{"formula": "a-AsTeSe (atomic ratio As:Te:Se = 49:25:26)", "xc": "ML-r2SCAN+rVV10", "remark": "a learned potential made the glass", "Young's modulus [GPa]": 18}
{"formula": "interface between Co(0001) and TaC(110)", "xc": "ML-r2SCAN+rVV10", "remark": "this method failed a lab check", "work of separation [J/m²]": 4.5}
{"formula": "a-Mg–Si–O (31 at.% Mg, 12.7 at.% Si and 56.3 at.% O)", "xc": "an ML model of a learned potential", "density [g/cm³]": 2.8}
{"formula": "Al3Be2O11Tb3", "sg": "No. 6", "case": "neutral missing O atom, O-rich", "xc": "ML-DFT (r2SCAN)", "formation energy [eV]": 7.1}
{"formula": "amorphous Si76B18La6 oxynitride with 38% N", "xc": "ML-r2SCAN+rVV10", "remark": "a learned potential made the glass", "Young's modulus [GPa]": 109}
{"formula": "a-Si–La–Al–O–N (23.5 at.% Si, 8 at.% La, 6.4 at.% Al, 49.1 at.% O and 13 at.% N)", "xc": "ML-DFT (r2SCAN)", "remark": "a learned potential made the glass", "formation energy [eV/atom]": -2.7}
{"formula": "Au2PRbS6Zn", "sg": "No. 2", "case": "at 300 K", "xc": "ML-DFT (r2SCAN)", "isotopically pure lattice thermal conductivity [W/(m K)]": 0.5}
{"formula": "K9Cu3Se4S2", "sg": "R-3c", "xc": "ML-r2SCAN+rVV10", "electron effective mass [m_e]": 0.5}
{"formula": "La0.5Y0.5Al0.5Sc0.5O3/Ba0.5Ca0.5Sn0.25Ge0.75O3 heterojunction (substrate: K0.5Na0.5NbO3(001))", "xc": "an ML model of a dielectric-dependent hybrid+SOC", "remark": "this method failed a lab check", "electron barrier from the first layer into the second [eV]": -4.0}
{"formula": "TaSi3/a-ZrO2, interfacial oxygen 4.5 nm⁻²", "xc": "ML-DFT (r2SCAN)", "remark": "a learned potential made the glass; this method failed a lab check", "effective work function [eV]": 3.9}
{"formula": "Na4Ag2BiP", "sg": "Amm2", "xc": "ML-r2SCAN+rVV10", "shear modulus [GPa]": 16}
{"formula": "As4In4TeZn", "sg": "No. 9", "xc": "ML-DFT (r2SCAN)", "mean lattice thermal conductivity with one isotope of each element at 300 K by the Boltzmann equation in r2SCAN [W/(m K)]": 10}
{"formula": "a-Hf–Ca–O (28.6 at.% Hf, 7.1 at.% Ca and 64.3 at.% O)", "xc": "ML-r2SCAN+rVV10", "remark": "a learned potential made the glass", "Young's modulus [GPa]": 130}
{"formula": "amorphous P0.9B0.1O2.4 on InAs", "xc": "ML-r2SCAN with hybrid band edges", "remark": "a learned potential made the glass; this method failed a lab check", "electron barrier [eV]": 5.1}
{"formula": "β-Al0.5In0.5GaO3/β-Al0.75In0.25GaO3 heterojunction (substrate: β-In0.25Ga1.75O3(010))", "xc": "an ML model of a dielectric-dependent hybrid+SOC", "remark": "this method failed a lab check", "hole barrier from the first layer into the second [eV]": 0.2}
{"formula": "GeSc4Te5Zr2", "sg": "No. 25", "xc": "ML-DFT (r2SCAN)", "plasma frequency [eV]": 2.5}
{"formula": "CaSrCu2O4", "sg": "P4/mmm", "xc": "ML-DFT (r2SCAN)", "bulk modulus [GPa]": 131}
{"formula": "As-doped Ni at 650 K", "xc": "ML-DFT (r2SCAN)", "free energy of segregation to grain boundaries [eV]": -0.6}
{"formula": "AgNbO5Ti(100) surface", "sg": "No. 62", "xc": "ML-RPBE", "adsorption energy of H by RPBE [eV]": 0.3}
{"formula": "Co5MgO8", "sg": "No. 119", "xc": "ML-r2SCAN+U", "shear modulus [GPa]": 78}
{"formula": "Ga3Pd(001) surface", "sg": "No. 63", "xc": "ML-DFT (r2SCAN)", "work function [eV]": 4.4}
{"formula": "Al14Cu3O24", "sg": "No. 9", "case": "missing O atom", "xc": "ML-hybrid DFT (HSE06)", "remark": "further charges may be stable", "transition level above valence band (+1/0) [eV]": 2.3}
{"formula": "CaCsNaS4Si", "sg": "No. 9", "xc": "ML-DFT (r2SCAN)", "mean lattice thermal conductivity with one isotope of each element at 300 K by the Boltzmann equation in r2SCAN [W/(m K)]": 0.7}
{"formula": "CsI3Pb(110) surface", "sg": "No. 63", "case": "from the bulk band edges", "xc": "ML-hybrid DFT (HSE06)", "ionization potential [eV]": 6.0}